According to ML-HSE06 hybrid DFT, CsK5Mg6F18 [Cmcm] has an estimated bandgap of 9.03 eV.

According to ML-DD-r2SCANH with spin-orbit coupling, InBPoS [P63mc, #186] has an estimated bandgap of 0.85 eV.

At the ML-DD-RSH-CAM with spin-orbit coupling level, K3CuSe2 [R-3c, #167] shows an estimated bandgap of 4.37 eV.

According to ML-DD-RSH-CAM with spin-orbit coupling, C16H12MnN8 [C2/c, #15] has an estimated bandgap of 5.51 eV.

According to ML-HSE06 hybrid DFT, KSrLiZnTe3 [P-1] has an estimated bandgap of 2.69 eV.

According to ML-HSE06 hybrid DFT, Ag2NdSbSe4 [I-4, #82] (remark: 4f levels left out) has an estimated bandgap of 1.17 eV.

According to ML-HSE06 hybrid DFT, IrPTe [Pca21, #29] has an estimated bandgap of 1.52 eV.

At the ML-HSE06 hybrid DFT level, NiFe2SiO6 [P-1, #2] shows an estimated bandgap of 3.23 eV.

According to ML-HSE06 hybrid DFT, Li5AuO4 [I-4, #82] has an estimated bandgap of 3.75 eV.

According to ML-HSE06 hybrid DFT, K2Ag2ZrS4 [C222] has an estimated bandgap of 2.86 eV.

At the ML-HSE06 hybrid DFT level, Ga7Ti8RuF48 [P-1] shows an estimated bandgap of 2.11 eV.

According to ML-HSE06 hybrid DFT, RbLiMg(GaH4)4 [P4/mmm] has an estimated bandgap of 4.78 eV.

At the ML-GW (G₀W₀@HSE06) level, Ba2Ge2Bi [Pmn21, #31] shows an estimated bandgap of 0.43 eV.

At the ML-HSE06 with spin-orbit coupling level, PdAuO2 [P2/m, #10] shows an estimated bandgap of 0.54 eV.

According to ML-HSE06 hybrid DFT, Li2PbGeSe4 [I222, #23] has an estimated bandgap of 2.03 eV.

At the ML-HSE06 hybrid DFT level, Na2TiP2Se6 [C2/m, #12] shows an estimated bandgap of 1.50 eV.

At the ML-DD-r2SCANH with spin-orbit coupling level, rubidium orthovanadate [P-31m, #162] shows an estimated bandgap of 7.28 eV.

According to ML-HSE06 hybrid DFT, TlPbLiF6 [Imma, #74] has an estimated bandgap of 4.31 eV.

At the ML-HSE06 hybrid DFT level, Ba3TiAs2O2 [Cmcm, #63] shows an estimated bandgap of 1.44 eV.

At the ML-HSE06 hybrid DFT level, CaCdTe2 [I-42d, #122] shows an estimated bandgap of 2.71 eV.

According to ML-HSE06 hybrid DFT, Ba2Cu2ZrSe5 [C2/m] has an estimated bandgap of 0.59 eV.

At the ML-HSE06 hybrid DFT level, Mn(SHfN)2·4H2O [P21/c, #14] shows an estimated bandgap of 4.10 eV.

According to ML-HSE06 hybrid DFT, Ba3TiO5 [R3c, #161] has an estimated bandgap of 4.62 eV.

According to ML-DD-r2SCANH with spin-orbit coupling, BiSc3(BO3)4 [R3, #146] has an estimated bandgap of 6.04 eV.